A machine-learned model estimated all of the following values to approximate the stated functional; they are not calculations or measurements. Some random noise has been added.

Note that the ML-r2SCAN meta-GGA relaxed separation work (lower of the values for leaving the impurity on the film or on the substrate) for Pb(001)/NiSi(011) (MnP structure) with 10.6 atoms of Cl per square nanometre between film and substrate (remark: not checked against measurements) is about 0.51 J m-2.
The predicted capture energy (drop in energy on adding one neutral interstitial to the neutral cluster) for the vacancy-centred Zn3V cluster in Ge after capturing an extra Mn atom between lattice sites, using ML-HSE06 hybrid DFT, is 1.9 eV.
The short answer is that the ML-r2SCAN+rVV10 impurity-modified work of separation for NiAl(110) on YOF(0001) (rhombohedral oxyfluoride structure) with 5.0e14 F atoms per square centimetre trapped beneath the film (remark: this method failed a lab check: a work of adhesion's change between two substrates) is 0.7 J m-2.
For reference, the ML-r2SCAN meta-GGA dopant segregation energy for S on a host lattice site at the junction of Hf₂Si and Ge(100) (remark: an idealized interface) is -3.9 eV.
Density functional theory with ML-r2SCAN meta-GGA puts the segregation energy (minimum dopant energy over interface sites minus its energy within the semiconductor) for Au at an interstitial site at the buried interface of La₅Si₃-covered SiGe(100) (remark: an idealized interface) at -3.9 eV.
The ML-r2SCAN meta-GGA prediction for the bulk-to-interface transfer energy (dopant energy at the best interface site minus that in the semiconductor) of one Ru atom in an interstitial position at the ZrCr₂/Si(100) interface (remark: an idealized interface) is about -2.38 eV.
At the ML-HSE06 hybrid DFT level, the pairing energy (positive = bound) for neutral defects for H on Ge's site next to interstitial Ta in diamond-cubic Ge (Fd-3m) is 2.43 eV.
Entry for an extra Cl atom between lattice sites at the junction of a-La₀.₈Si₀.₂O₁.₆ and Si(100) (remark: an idealized interface; a learned potential made the glass): ML-r2SCAN meta-GGA dopant segregation energy (best interface site relative to the semiconductor interior, negative if the interface is preferred) = -5.3 eV.
Property: impurity-modified work of separation; system: the W(110)-on-LaAlO₃(112̄0) (rhombohedral perovskite structure) interface carrying a sheet density of 9.9e14 B atoms per cm² (remark: this method failed a lab check: a work of adhesion's change between two substrates); ML-r2SCAN+rVV10 value: about 2.1 J m-2.
For lithium at a substitutional site complexed with magnesium at a substitutional site in Ge, we find the ML-HSE06 hybrid DFT complex binding energy (neutral defects, isolated defects minus complex) to be 1.8 eV.
Based on ML-r2SCAN+rVV10, the relaxed separation work (lower of the values for leaving the impurity on the film or on the substrate) for Cu(111)/MoO₃(100) (molybdite structure) with Cl impurities at 8.1e14 cm⁻² between film and substrate (remark: this method failed a lab check: a work of adhesion's change between two substrates) is estimated at 0.5 J m-2.
If ML-HSE06 hybrid DFT is used for Se on O's site next to Sn on Zr's site in ZrSiO4 (I41/amd), the resulting binding energy (positive if they attract) (between neutral defects) is about 1.2 eV.
The predicted interfacial work of separation for LaOCl(001) (matlockite structure) covered first with Cr at 11.9 atoms per nm² and then with Nb(110) (remark: not checked against measurements), using ML-r2SCAN meta-GGA, is 0.8 J m-2.
Density functional theory with ML-r2SCAN meta-GGA puts the relaxed separation work for Pb(001) deposited over 6.4 atoms/nm² of H on Si-terminated Mo₃Si(110) (A15 structure) (remark: not checked against measurements) at 0.75 J m-2.
As for Co on Ge's site next to interstitial Na in diamond-cubic Ge (Fd-3m), the E_b (positive = bound) for neutral defects with ML-HSE06 hybrid DFT comes out at 0.8 eV.
Entry for the interface between Cu(001) and MoSi₂(001) (molybdenum disilicide structure) containing H at an areal density of 2.0 nm^-2 (remark: not checked against measurements): ML-r2SCAN meta-GGA relaxed work of separation (impurity left on the energetically preferred surface) = 2.25 J m-2.
